Surrogate-model predictions

[ML-predicted r2SCAN] rhombohedral LaAlO3, N atom at an interstitial site carrying total charge +3: energy barrier for diffusion (excluding formation) = 0.95 eV
[ML-predicted r2SCAN] zinc-blende ZnS, interstitial F, q = +1: long-range migration barrier = 1.43 eV